Estimates, from a fitted model

# ML-estimated bulk modulus B [gigapascals]; ML-estimated Debye temperature Θ_D [K]; ML-estimated thermal conductivity κ [W/(m K)]
ZrCu2 is 123 307 22
DyFe₁.₁₁Mn₀.₈₉ is 84 268 4.1
HgS0.7Se0.3 is 57 155 0.77
cubic Mn₀.₂Ni₀.₈O (Fm3̄m, cubic) is 183 567 14
CaSnF₆ is 11.2 259 4.0
SrTiSnO₅ is 118 449 2.6
tetragonal CeTe₁.₉S₀.₀₅ (P4/nmm, tetragonal) is 59 203 4.9
I₉La₅N₂ is 25.3 137 1.0
Te₅₀O₂ is 20.0 151 1.4
Zn₃FeF₉ is 88 417 3.2
BaZn(CO₃)₂ is 68 363 1.9
AlCo6SiC4 (P63/mmc) is 223 555 11
LaTi₀.₅Co₀.₀₄₅Ni₀.₄₅Pd₀.₀₀₅S₃ is 82 324 0.9
Zr₀.₀₉Ti₂.₉₁N₁.₂₉ is 187 577 24
EuMg₁.₆₁Tl₀.₃₉ is 29.9 198 10
DyGaSe3 (Pnma) is 51 221 1.1
Na₂P₃ is 28.2 335 2.3
Ga₀.₉₉₈Mn₀.₀₀₂CO₃ is 120 552 5.4
Tb2AlC is 82 320 10
LaN₄ is 69 339 6.0
Si₂Os is 222 492 20
Gd₀.₁Ce₁.₉O₃ is 116 359 2.8
Ga₂HgTe₄ is 32.2 178 1.3
Bi(AlO₂)₃ is 105 483 4.1
Cr₂MgC is 142 586 13
PSO₂F₅ is 10.0 205 1.5
SmCoAl5 is 94 507 41
La₂Ce₂Ge₂O₁₁ is 121 384 3.4
monoclinic Na₀.₅₄Ca₀.₂₆Mg₀.₄₆Ti₀.₇₄Si₂O₆ (C2/c, monoclinic) is 118 643 3.1
dimanganese nitride is 144 493 10
LaMn₀.₁₇Ga₀.₈₃O₃ is 171 459 3.5
Li₂OsO₄ is 69 397 3.2